Al(001) on Li2O(111) (antifluorite structure) by ML-r2SCAN+rVV10 with HSE06 band edges => Schottky barrier height for electrons 5.00 eV
Cu3Au(111)/zircon-type HfSiO4(100) stack by ML-r2SCAN+rVV10 with HSE06 band edges => Schottky barrier height for electrons 2.75 eV
Al(111)/Si-terminated X1 oxyorthosilicate-type La2SiO5(010) stack by ML-r2SCAN+rVV10 with HSE06 band edges => Schottky barrier height for electrons 1.58 eV
K(110) on AlF3(10−10) (rhombohedral trifluoride structure) by ML-r2SCAN+rVV10 with HSE06 band edges => Schottky barrier height for electrons 1.66 eV
Ru(0001)/rock salt-type SrO(001) stack by ML-r2SCAN+rVV10 with HSE06 band edges => Schottky barrier height for electrons 2.47 eV
Ni(001)/wurtzite-type BeO(10−10) stack by ML-r2SCAN+rVV10 with HSE06 band edges => Schottky barrier height for electrons 5.31 eV
Au(001)/orthorhombic perovskite-type LaInO3(100) stack by ML-r2SCAN+rVV10 with HSE06 band edges => Schottky barrier height for electrons 2.03 eV
Ni(001)/rock salt-type BaO(110) stack by ML-r2SCAN+rVV10 with HSE06 band edges => Schottky barrier height for electrons 0.67 eV